These calculated values have been blurred a little, so none is exact

{"compound": "diamond", "system": "substitutional Ge on the C sublattice beside Al substituting for C", "method": "approximate HSE06", "complex binding energy, Al_C(0) + Ge_C(0) → Al_C–Ge_C(0) [eV]": -0.97}
{"compound": "monoclinic ZrO2", "space_group": "P21/c", "system": "Cl_O-Sc_Zr pair", "method": "approximate HSE06", "location of ε(0/-1) above the valence band edge [eV]": 5.56}
{"compound": "diamond-cubic Ge", "system": "complex of Sb at a Ge site and a missing Ge atom", "method": "approximate HSE06", "binding energy (positive if they attract) (Sb_Ge(+1) + v_Ge(-2) → Sb_Ge–v_Ge(-1)) [eV]": 1.48}
{"compound": "SrTiO3", "system": "interstitially diffusing Mn in the +3 charge state, tetragonal, unpaired electrons: 4", "method": "approximate r2SCAN", "migration enthalpy (in all three dimensions) [eV]": 1.32}
{"compound": "ZrSiO4", "space_group": "I41/amd", "system": "nearest-neighbour configuration of Y on the Zr sublattice and substitutional La on the Zr site", "method": "approximate HSE06", "remark": "a lower state of La_Zr–Y_Zr(+1) may be missing", "E(+1/0) − E_VBM [eV]": 0.03}
{"compound": "zinc-blende CdTe", "system": "V_Te vacancy beside silver replacing a cadmium atom", "method": "approximate HSE06", "binding energy, neutral complex from neutral partners [eV]": 1.33}
{"compound": "Si3N4", "space_group": "P63/m", "system": "O in interstitial configuration [0], β-phase", "method": "approximate HSE06", "migration enthalpy (along [0 0 1]) [eV]": 1.3}
{"compound": "bixbyite In2O3", "system": "zinc atom occupying an indium site beside zinc in place of one indium atom", "method": "approximate HSE06", "remark": "the host may rearrange around Zn_In–Zn_In(+2); the host may rearrange around Zn_In–Zn_In(+1)", "location of ε(+2/+1) above the valence band edge [eV]": -0.25}
{"compound": "β-Ga2O3", "system": "substitutional Ti on the Ga site paired with one Li atom in place of a host Ga atom at nearest-neighbour distance", "method": "approximate HSE06", "energy of the +1/0 transition below the conduction band bottom [eV]": 3.45}
{"compound": "corundum (Al2O3)", "system": "Ca_Al substitutional defect paired with substitutional Hf on the Al site at nearest-neighbour distance", "method": "approximate HSE06", "transition level above valence band (0/-1) [eV]": 7.31}
{"compound": "zinc-blende GaAs", "system": "vacancy on the As sublattice with the N-on-As substitution as its nearest neighbour", "method": "approximate HSE06", "remark": "N_As–v_As can rearrange into a lower defect; v_As can rearrange into a lower defect", "binding energy in the neutral charge state [eV]": 0.12}
{"compound": "silicon", "system": "Ga on Si's site next to Zn on Si's site", "method": "approximate HSE06", "charge transition level (0/-1) below the conduction band minimum [eV]": 0.7}
{"compound": "GeO2", "space_group": "P42/mnm", "system": "+4 state of diffusing Si interstitials, rutile", "method": "approximate r2SCAN", "migration barrier (along [0 0 1]) [eV]": 0.82}
{"compound": "InGaZnO4", "space_group": "P2/m", "system": "extra, interstitial hydrogen atom beside a zinc vacancy, an ordered alloy", "method": "approximate HSE06", "remark": "the host may rearrange around v_Zn–H_i(+2); a lower state of v_Zn–H_i(+2) may be missing; the host may rearrange around v_Zn(+1); a lower state of v_Zn(+1) may be missing", "complex binding energy with E_F at the valence band's top [eV]": 0.76}
{"compound": "zinc-blende SiGe", "system": "vacant Ge site next to P occupying one Ge site, an ordered alloy", "method": "approximate HSE06", "remark": "P_Ge–v_Ge(0) can rearrange into a lower defect; P_Ge–v_Ge can rearrange into a lower defect; v_Ge(0) can rearrange into a lower defect", "binding energy in the neutral charge state [eV]": 0.43}
{"compound": "α-quartz SiO2", "system": "S in place of one O atom", "method": "approximate HSE06", "remark": "S_O(+2) may not be converged; the host may rearrange around S_O(+2)", "+2/+1 transition level relative to the CBM (downward) [eV]": 7.37}